Surrogate-model predictions for possibly hypothetical materials (not first-principles results):

Compound & Space group & System & Method & Result \\
\hline
U2Ga3GePd10 & R3m & - & ML-r2SCAN meta-GGA & shear modulus 42.1 GPa \\
Ir$_{4}$Be$_{3}$Mg & P4/mmm, no. 123 & (001) facet & ML-RPBE & adsorption energy of S by RPBE -2.29 eV \\